Surrogate-model predictions

When P6/mmm HfB2(0001) on Pnnm FeAs2(010) is calculated with ML-predicted r2SCAN+rVV10 (remark: this method failed a lab check: work of separation), the work of separation is 3.29 J/m².

We ran ML-predicted r2SCAN+rVV10 on I4/mmm WSi2(110) on Fm-3m Co2MnGa(110) and found that its work of separation is 4.19 J/m².

We ran ML-predicted r2SCAN+rVV10 on Fm-3m Co2FeAl(110) on Pnnm RuAs2(001) (remark: this method failed a lab check: work of separation) and found that its work of separation is 3.36 J/m².

When cubic NiAl (110) on top of rhombohedral BaTiO<sub>3</sub> (11-20) is calculated with ML-predicted r2SCAN+rVV10 (remark: this method failed a lab check: work of separation), the work of separation is 1.29 J/m².

When fcc Al (111) on top of tetragonal BiOI (001) is calculated with ML-predicted r2SCAN+rVV10 (remark: this method failed a lab check: work of separation), the work of separation is 0.33 J/m².

We ran ML-predicted r2SCAN+rVV10 on Cmcm ZrSi(001) on Fd-3m Si(100) (remark: this method failed a lab check: work of separation) and found that its work of separation is 2.19 J/m².

We ran ML-predicted r2SCAN+rVV10 on a film of Ni (111) on scheelite-type HfGeO<sub>4</sub> (001) (remark: this method failed a lab check: a work of adhesion's change between two substrates) and found that its work of separation is 1.31 J/m².

We ran ML-predicted r2SCAN+rVV10 on cubic PdCu<sub>3</sub> (110) on top of cubic ScB<sub>12</sub> (110) and found that its work of separation is 3.8 J/m².

When trigonal BaMg<sub>2</sub>Sb<sub>2</sub> (0001) on top of rhombohedral KPrTe<sub>2</sub> (0001) is calculated with ML-predicted r2SCAN+rVV10, the work of separation is 0.42 J/m².

We ran ML-predicted r2SCAN+rVV10 on fcc Pd (110) on top of orthorhombic PtGe (001) and found that its work of separation is 3.8 J/m².

When I4/mcm Ta2B(101) on Pna21 ZnCl2(100) is calculated with ML-predicted r2SCAN+rVV10 (remark: this method failed a lab check: work of separation), the work of separation is 2 J/m².

When hexagonal Hf<sub>5</sub>Si<sub>3</sub> (10-11) on top of trigonal CaCd<sub>2</sub>As<sub>2</sub> (0001) is calculated with ML-predicted r2SCAN+rVV10 (remark: this method failed a lab check: work of separation), the work of separation is 1.97 J/m².

We ran ML-predicted r2SCAN+rVV10 on cubic LaMg (100) on top of cubic CoAl<sub>2</sub>O<sub>4</sub> (100) (remark: this method failed a lab check: work of separation) and found that its work of separation is 3.47 J/m².

When orthorhombic CrB (111) on top of tetragonal Co<sub>2</sub>B (101) is calculated with ML-predicted r2SCAN+rVV10, the work of separation is 6.44 J/m².

When A15 Cr<sub>3</sub>Si (111) on top of trigonal MgI<sub>2</sub> (0001) is calculated with ML-predicted r2SCAN+rVV10 (remark: this method failed a lab check: work of separation), the work of separation is 0.45 J/m².

When I4/mcm Hf2Ge(211) on P-3m1 Hf2N2S(0001) is calculated with ML-predicted r2SCAN+rVV10 (remark: this method failed a lab check: work of separation), the work of separation is 1.94 J/m².

When orthorhombic PtSi (011) on top of monoclinic TaSb<sub>2</sub> (20-1) is calculated with ML-predicted r2SCAN+rVV10, the work of separation is 1.56 J/m².

We ran ML-predicted r2SCAN+rVV10 on cubic HoTl (110) on top of tetragonal Ti<sub>3</sub>Ge (110) and found that its work of separation is 2.42 J/m².

We ran ML-predicted r2SCAN+rVV10 on hexagonal Ta<sub>2</sub>AlC (0001) on top of tetragonal KN<sub>3</sub> (100) (remark: this method failed a lab check: work of separation) and found that its work of separation is 1.11 J/m².

We ran ML-predicted r2SCAN+rVV10 on a film of W (110) on Pb-ended tetragonal perovskite-type PbTiO<sub>3</sub> (100) (remark: this method failed a lab check: a work of adhesion's change between two substrates) and found that its work of separation is 1.29 J/m².

We ran ML-predicted r2SCAN+rVV10 on orthorhombic Nb<sub>2</sub>B<sub>3</sub> (010) on top of β-TeO<sub>3</sub> (0001) (remark: this method failed a lab check: work of separation) and found that its work of separation is 5.75 J/m².

When hexagonal LaGa<sub>2</sub> (0001) on top of orthorhombic TiSi (001) is calculated with ML-predicted r2SCAN+rVV10, the work of separation is 2.3 J/m².

When tetragonal Hf<sub>3</sub>Ge<sub>2</sub> (110) on top of trigonal SnSe<sub>2</sub> (0001) is calculated with ML-predicted r2SCAN+rVV10 (remark: this method failed a lab check: work of separation), the work of separation is 3.23 J/m².

We ran ML-predicted r2SCAN+rVV10 on fcc Pt (111) on top of trigonal ThCu<sub>2</sub>P<sub>2</sub> (0001) (remark: this method failed a lab check: work of separation) and found that its work of separation is 2.41 J/m².

We ran ML-predicted r2SCAN+rVV10 on Im-3m W(100) on Pm-3m TlBr(110) (remark: this method failed a lab check: work of separation) and found that its work of separation is 1.5 J/m².

We ran ML-predicted r2SCAN+rVV10 on tetragonal Nb<sub>5</sub>Te<sub>4</sub> (100) on top of monoclinic Cu<sub>2</sub>GeS<sub>3</sub> (010) (remark: this method failed a lab check: work of separation) and found that its work of separation is 0.77 J/m².

When Cmcm ScGe(001) on Pnma IrGe(011) is calculated with ML-predicted r2SCAN+rVV10, the work of separation is 2.67 J/m².

We ran ML-predicted r2SCAN+rVV10 on rhombohedral B (10-11) on top of rhombohedral Fe<sub>2</sub>O<sub>3</sub> (0001) and found that its work of separation is 3.73 J/m².

We ran ML-predicted r2SCAN+rVV10 on rock-salt HoAs (100) on top of cubic Ag<sub>3</sub>PO<sub>4</sub> (110) (remark: this method failed a lab check: work of separation) and found that its work of separation is 1.68 J/m².

When bcc Mo (110) on top of β-WP<sub>2</sub> (010) is calculated with ML-predicted r2SCAN+rVV10, the work of separation is 3.39 J/m².

We ran ML-predicted r2SCAN+rVV10 on monoclinic MoO<sub>2</sub> (100) on top of rhombohedral RbTbS<sub>2</sub> (10-14) (remark: this method failed a lab check: work of separation) and found that its work of separation is 0.92 J/m².

When Fm-3m Pd(110) on I4/mmm ZrH2(112) is calculated with ML-predicted r2SCAN+rVV10, the work of separation is 3.78 J/m².